# Properties predicted by machine learning for real and hypothetical materials (not simulated directly)

ML-DFT (r2SCAN) run on Ti4Pt3La (P4/mmm) finished: bare intraband plasma frequency ħω_p = 3.5 eV
ML-DFT (r2SCAN) run on Ni1 Ru1 Sc1 Si1 (Pmm2) finished: bare intraband plasma frequency ħω_p = 3.9 eV
ML-DFT (r2SCAN) run on Ga1 Ge1 Rh2 (P4/mmm) finished: bare intraband plasma frequency ħω_p = 5.7 eV
ML-DFT (r2SCAN) run on Ga5 Sb2 (C2/c) finished: bare intraband plasma frequency ħω_p = 5.0 eV
ML-DFT (r2SCAN) run on Ga2 Hf6 Ru1 (P-62m) finished: bare intraband plasma frequency ħω_p = 3.5 eV
ML-DFT (r2SCAN) run on Au1 Cu1 La3 P4 Zn2 (P-4m2) finished: bare intraband plasma frequency ħω_p = 3.1 eV
ML-DFT (r2SCAN) run on BaPd2P3 (P21/c) finished: bare intraband plasma frequency ħω_p = 1.6 eV
ML-DFT (r2SCAN) run on Co15 Ni2 Sc1 Sn5 (P3m1) finished: bare intraband plasma frequency ħω_p = 3.3 eV